Surrogate-model predictions

Formula & Space group & System & Method & Remark & Result \\
\hline
diamond cubic Si & Fd-3m & platinum replacing a silicon atom next to interstitial copper & estimated HSE06 & shallow levels aren't counted & location of ε(+1/0) above the valence band edge 0.47 eV \\
crystalline InGaZnO4, with Ga and Zn ordered in rows & - & single Ti atom replacing Ga with substitutional Fe on the Ga site as its nearest neighbour & estimated HSE06 & shallow levels aren't counted & transition level above valence band (+1/0) 2.29 eV \\